Estimated by a model fitted to DFT

Compound	Theory	Remark	Work of separation [J/m^2]
magnesium(101̄0)/Ti₂InN(0001)	ML-r²SCAN+rVV10	-	3.01
niobium monoboride (010)/iron platinum (001)	ML-r²SCAN+rVV10	-	4.4
Pnma CoB(001) on Cmcm CsCuO(010)	ML-r²SCAN+rVV10	this method failed a lab check: work of separation	0.8
Pm-3m LaZn(110) on Cmcm Ca3VN3(100)	ML-r²SCAN+rVV10	this method failed a lab check: work of separation	1.2
vanadium(111)/CaMg₂Sb₂(0001)	ML-r²SCAN+rVV10	this method failed a lab check: work of separation	2.11
P63/mmc NbSe2(0001) on Fd-3m Si(111)	ML-r²SCAN+rVV10	this method failed a lab check: work of separation	1.42
Hf₅Ge₃(101̄0)/potassium hexafluorosilicate (110)	ML-r²SCAN+rVV10	this method failed a lab check: work of separation	0.9
P4/nmm BaHBr(001) on Pm-3m BaSnO3(100)	ML-r²SCAN+rVV10	-	0.51
tetragonal yttrium disilicide (001)/PrCd(111)	ML-r²SCAN+rVV10	-	2.22
ruthenium(101̄0)/niobium diselenide (0001)	ML-r²SCAN+rVV10	-	2.17
Cmcm ZrSi2(021) on Pm-3m CoAl(110)	ML-r²SCAN+rVV10	-	3.38
scandium digermanide (001)/Ir₃Si₄(100)	ML-r²SCAN+rVV10	-	2.54